# Surrogate-model predictions for materials that may not exist (not simulated directly)

When Mn on Ir's site in TiMnIrAl [I-4m2] is calculated with ML-r²SCAN with HSE06 band edges (remark: further charges may be stable), the trap level E_t − E_v (+/0) is 0.38 eV.
We ran ML-HSE on interstitial S in CaZnS₂ [P4̄m2] (remark: further charges may be stable) and found that its trap level E_t − E_v (+/0) is 0.49 eV.
When Se on Sc's site in AgScSe2 [Fd-3m] is calculated with ML-HSE (remark: further charges may be stable), the trap level E_t − E_v (+/0) is 0.32 eV.
We ran ML-r²SCAN with HSE06 band edges on the Al vacancy in Sr₄Al₂O₇ [P2₁/c] (remark: further charges may be stable) and found that its trap level E_t − E_v (+/0) is 1.48 eV.
We ran ML-HSE on interstitial Mg in Mg₃CdS₄ [I4̄2m] (remark: further charges may be stable) and found that its trap level E_t − E_v (+/0) is 3.43 eV.
We ran ML-HSE on Mn on Zn's site in Cd3ZnTe4 [P-43m] (remark: further charges may be stable) and found that its trap level E_t − E_v (+/0) is 0.01 eV.
When interstitial O in C₁₅H₈O₄ [P1̄] is calculated with ML-HSE (remark: further charges may be stable), the trap level E_t − E_v (+/0) is 0.37 eV.
We ran ML-r²SCAN with HSE06 band edges on a Sb antisite on the Ga site in Ga₈SbAs₇ [F4̄3m] (remark: further charges may be stable) and found that its trap level E_t − E_v (+/0) is 0.75 eV.
When a Cl atom occupying an O lattice site in SbAsO₃ [P2₁/c] is calculated with ML-r²SCAN+rVV10 with HSE06 band edges (remark: further charges may be stable), the trap level E_t − E_v (+/0) is 2.71 eV.
When a Zr atom occupying a La lattice site in LaMoN₃ [Pna2₁] is calculated with ML-HSE (remark: further charges may be stable), the trap level E_t − E_v (+/0) is 1.69 eV.
We ran ML-r²SCAN+rVV10 with HSE06 band edges on a Li atom occupying a Mg lattice site in MgHg₂S₃ [Imm2] (remark: further charges may be stable) and found that its trap level E_t − E_v (+/0) is 0.26 eV.
When a Si atom occupying a Ga lattice site in InGaP₂ [R3m] is calculated with ML-HSE (remark: further charges may be stable), the trap level E_t − E_v (+/0) is 1.50 eV.
We ran ML-HSE on the Cl vacancy in CsW₇NCl₂₈O₁₀ [Imm2] (remark: further charges may be stable) and found that its trap level E_t − E_v (+/0) is 1.75 eV.
When an Y atom occupying a Ba lattice site in BaZnSe₂ [Cm] is calculated with ML-DD-RSH-CAM (remark: further charges may be stable), the trap level E_t − E_v (+/0) is 2.62 eV.
We ran ML-HSE on interstitial N in InGa₃N₄ [P3m1] (remark: further charges may be stable) and found that its trap level E_t − E_v (+/0) is 1.43 eV.
We ran ML-r²SCAN+rVV10 with HSE06 band edges on an Y atom occupying a Cd lattice site in Cd₃Te₂Se [Cc] (remark: further charges may be stable) and found that its trap level E_t − E_v (+/0) is 1.46 eV.